Estimates, from a fitted model

# ML-estimated fundamental band gap [electronvolts]; ML-estimated volume per atom [Å³]; ML-estimated Debye characteristic temperature [K]
ZnK2O2 | 3.73 17.80 309
InTlTeS [I4/mcm] | 1.20 28.8 147
Ba1.2Ca0.8Br2O | 5.10 27.4 194
BSe0.08S0.92 | 3.10 14.54 474
Mg0.25Mn0.75S | 2.83 18.29 373
CuAl0.42Ga0.58Te2 | 1.54 26.9 229
PtZnAlN3 | 1.91 10.91 462
LiRh2.1B0.9O5 [Pna2_1] | 1.96 9.91 443
Al0.12Ga0.38In0.5P0.95Sb0.05 | 1.87 23.1 350
LiBeSb0.4P0.6 | 1.46 14.71 495
K1.98Na0.02NbCuSe4 [Fddd] | 2.22 29.2 165
Ga0.91Al0.09As0.113Sb0.887 | 0.80 27.8 278
F2 | 6.13 15.15 157
PdLi3NaS4 | 1.60 18.18 309
Ir0.6432In0.0268Se2 | 0.77 20.1 254
CdBe2N2 | 2.69 9.41 580
Cs2PtBr5.52O0.48 | 1.43 33.5 110
K2TeMoO6 | 3.69 16.55 266
TmAg3Te3 | 0.56 26.6 156
K5SiAs3 | 1.33 31.1 196
NaTiTe2O6 | 3.52 14.42 327
Y0.96Bi0.04OF | 6.13 13.40 459
Al4Ba2H2O9 | 5.96 12.16 439
Na1.94Li0.06Ta4O11 | 4.12 11.87 399
Bi0.98Cr0.02MnO3 | 0.95 12.35 336
Fe2Zr6Ba3N4O11 | 1.68 13.56 436
BaZn0.5Hg0.5GeSe4 | 2.42 28.9 187
Se0.95Te0.05 [P3121] | 1.66 27.3 155
HgSnNa2S4 | 2.37 26.1 177
ZnGe2Cu4HgS8 | 1.63 19.29 299
BiFeBa2O5 | 2.15 17.06 290
In0.5B0.5N | 2.71 10.42 582